| compound | symmetry | method | result |
|---|---|---|---|
| CsTh(CO3)F | P-6m2, no. 187 | ML-r2SCAN | estimated least direct gap with spin-orbit coupling 4.2 eV |
| GdAuTe2 | P-42_1m, no. 113 | ML-r²SCAN shifted to the HSE06 gap | refractive index at 589 nm (along c) 4.2 |